These calculated values have been blurred a little, so none is exact

- monoclinic hafnium oxide, Sr-on-Hf substitution complexed with Li at an interstitial site: approximate HSE06 (remark: the host may rearrange around Sr_Hf(0)) complex binding energy for neutral pair from neutral constituents (positive means attraction) 4.66 eV
- gallium nitride, Li-on-Ga substitution complexed with a Sc-on-Ga substitution: approximate HSE06 complex binding energy for (Li(Ga)-Sc(Ga))^+1 from Li(Ga)^+1 + Sc(Ga)^0 (positive means attraction) -0.34 eV